{"compound": "Ni3AlO6", "space_group": "P-3m1", "system": "(10-11) surface", "method": "ML-r2SCAN", "surface energy [J/m²]": 1.30}
{"compound": "Zn2SnAs2Te", "space_group": "P3m1", "method": "ML-r2SCAN+rVV10", "shear modulus [GPa]": 29.3}
{"compound": "face-centered cubic elemental silver", "system": "vanadium dissolved at low concentration", "method": "ML-r2SCAN", "heat of solution from its element [eV]": 1.01}
{"compound": "RhPtAl", "space_group": "Cm", "method": "ML-r2SCAN", "estimated band gap [eV]": 0.00}
{"compound": "amorphous In35Al26Zn23Sn16 oxide", "method": "ML-r2SCAN", "remark": "a learned potential made the glass", "static dielectric constant": 13.4}
{"compound": "Zr3SiS2", "space_group": "Immm", "method": "ML-r2SCAN", "shear modulus [GPa]": 69}
{"compound": "LaSc2N3", "space_group": "P-3m1", "system": "at 300 K", "method": "ML-r2SCAN", "isotopically pure lattice thermal conductivity [W/(m K)]": 5.3}
{"compound": "VRu", "space_group": "Pm-3m", "system": "Ru/V site exchange, charge: 0", "method": "ML-r2SCAN", "energy to exchange two nearby atoms [eV]": 0.74}
{"compound": "CaAl2SiN4", "space_group": "P3121", "method": "ML-r2SCAN", "hole mass [m_e]": 2.09}
{"compound": "δ-ZnCl2 (100) deposited on orthorhombic Ag2GeS3 (100)", "method": "ML-r2SCAN+rVV10 with HSE06 band edges", "valence offset (film less substrate) [eV]": -1.85}
{"compound": "Tl2Si2O5", "space_group": "Pc", "system": "silicon vacancy, in the growth that favours it most", "method": "ML-r2SCAN with HSE06 band edges", "remark": "further charges may be stable", "formation energy with Fermi level in mid gap [eV]": 3.74}
{"compound": "Ga2MoO6 (010) surface", "space_group": "P2/c", "system": "from the bulk band edges", "method": "ML-HSE06", "ionization potential [eV]": 8.59}
{"compound": "Mo host with O solute at T = 450 K", "method": "ML-r2SCAN", "free energy of segregation to grain boundaries [eV]": -2.68}
{"compound": "SrSnTeO6", "space_group": "P312", "system": "gold-on-tin substitution", "method": "an ML model of the study of a defect (r2SCAN, against HSE06's band edges)", "remark": "further charges may be stable", "defect's formation energy in mid-gap, under the growth that favours it [eV]": 2.24}
{"compound": "Re(0001) on WO2(111) (tugarinovite structure)", "method": "ML-r2SCAN+rVV10", "remark": "this method failed a lab check", "work of separation [J/m²]": 2.43}
{"compound": "non-crystalline As4Sb32Se64 (at.%)", "method": "ML-r2SCAN+rVV10", "remark": "a learned potential made the glass", "density [g/cm³]": 5.10}